We used a machine-learned model to estimate what the named method would give for every value below; these are not calculations or measurements. Some random noise has been added.

Method: estimated r2SCAN; property: segregation energy per dopant atom; structure: an interstitial Pd atom at the interface that Si(001) forms with Nb (bcc) (remark: an idealized interface); value: -2.0 eV.
For the segregation energy per atom (most stable interface position minus a position inside the semiconductor) of interstitial Mn at the TiSi2 (C54)/Ge(001) interface (remark: an idealized interface), estimated r2SCAN yields -2.48 eV.
For the dopant segregation energy for Ca5Ge3 on SiGe(110) with a single S interstitial at the interface (remark: an idealized interface), the estimated r2SCAN value is -3.47 eV.
We report the estimated r2SCAN bulk-to-interface transfer energy (dopant energy at the best interface site minus that in the semiconductor) for Bi occupying one Si site at the AuAl2/Si(001) interface (remark: an idealized interface) as -1.62 eV.
Our estimated r2SCAN estimate of the dopant segregation energy (best interface site relative to the semiconductor interior, negative if the interface is preferred) for the Hf5Si3/Ge(111) heterointerface hosting Cl at an interstitial site (remark: an idealized interface) is -3.78 eV.
Estimated segregation energy (negative when the best interface site is more stable than a site inside the semiconductor) for C49-TiSi2 on SiGe(001) with the Sb-on-Si substitution at the interface (remark: an idealized interface) (estimated r2SCAN): -1.19 eV.
The predicted interface segregation energy (referenced to the dopant inside the semiconductor, negative if the best interface site attracts it) for interstitial Sc where CoSi2 meets Si(111) (remark: an idealized interface), using estimated r2SCAN, is about -0.6 eV.
Based on estimated r2SCAN, the segregation energy (dopant energy at the best interface site minus that inside the semiconductor) for amorphous Al0.6Ti0.4O1.7 on Si(001) with Ge substituting for Si at the interface (remark: an idealized interface; a learned potential made the glass) is estimated at -0.3 eV.
For P substituting for Ge at an interface site in the Sc/Ge(001) stack (remark: an idealized interface), the estimated r2SCAN minimum segregation energy (interface minus semiconductor interior, at the most favourable site) is about -1.58 eV.
For the segregation energy per atom (most stable interface position minus a position inside the semiconductor) for one In atom in place of a host Ge atom located at the Ge(001)/WSi2 boundary (remark: an idealized interface), the estimated r2SCAN value is about -0.8 eV.
Estimated r2SCAN | N on a host lattice site at the plane of contact between Mo3Ga and Si(110) (remark: an idealized interface) | interface segregation energy | -2.66 eV
